Compound	Method	Remark	Young's modulus E [GPa]
amorphous Ni77Ta23	ML-r2SCAN	a learned potential made the glass; the modulus is about 15% above a fully relaxed glass's	144